Surrogate-model predictions

surrogate r2SCAN+rVV10 gives the Hf(0001)/TiO₂(001) (anatase type) interface (remark: this method failed a lab check: a work of adhesion's change between two substrates) a work of separation of 2.75 J m⁻².

surrogate r2SCAN+rVV10 predicts that orthorhombic RuSb₂(110) covered by L12 VRh₃(110) (remark: this method failed a lab check: work of separation) has a work of separation of 3.01 J m⁻².

surrogate r2SCAN+rVV10 gives tetragonal RbN₃(101) covered by hexagonal Ru(10-10) (remark: this method failed a lab check: work of separation) a work of separation of 0.78 J m⁻².

surrogate r2SCAN+rVV10 gives rhombohedral Sr₃P₂O₈(01-12) covered by monoclinic NbSb₂(20-1) (remark: this method failed a lab check: work of separation) a work of separation of 0.49 J m⁻².

surrogate r2SCAN+rVV10 predicts that R-3m CdCl2(0001) on Fm-3m RbBr(100) has a work of separation of 0.16 J m⁻².

surrogate r2SCAN+rVV10 gives P4/mmm BaNb4O6(001) on I4/mmm In(101) a work of separation of 0.84 J m⁻².

surrogate r2SCAN+rVV10 predicts that P3221 SiO2(10-11) on I-42d ZnSnAs2(110) has a work of separation of 1.24 J m⁻².

surrogate r2SCAN+rVV10 gives bcc Nb(110) covered by tetragonal W₂B(211) a work of separation of 5.66 J m⁻².

surrogate r2SCAN+rVV10 predicts that rhombohedral Y₂C(10-14) covered by bcc W(100) has a work of separation of 3.31 J m⁻².

surrogate r2SCAN+rVV10 gives Fm-3m ThP(100) on P63mc InN(10-10) (remark: this method failed a lab check: work of separation) a work of separation of 1.68 J m⁻².

surrogate r2SCAN+rVV10 gives orthorhombic ZnSiN₂(010) covered by tetragonal TiGa₃(112) (remark: this method failed a lab check: work of separation) a work of separation of 2.23 J m⁻².

surrogate r2SCAN+rVV10 predicts that hexagonal Hf(0001) covered by trigonal Ag₂F(10-10) has a work of separation of 4.29 J m⁻².

surrogate r2SCAN+rVV10 gives tetragonal Pb₂ZrTiO₆(110) [perovskite (100)] covered by rock-salt ThSe(100) (remark: this method failed a lab check: work of separation) a work of separation of 2.32 J m⁻².

surrogate r2SCAN+rVV10 gives I4/mcm Nb5Si3(110) on Im-3m Li(100) a work of separation of 2.34 J m⁻².

surrogate r2SCAN+rVV10 predicts that xenotime TbPO₄(100) covered by trigonal Hf₂N₂S(0001) has a work of separation of 1.19 J m⁻².

surrogate r2SCAN+rVV10 gives trigonal CdAs₂O₆(10-12) covered by cubic Ta₃Al₂C(100) (remark: this method failed a lab check: work of separation) a work of separation of 2.96 J m⁻².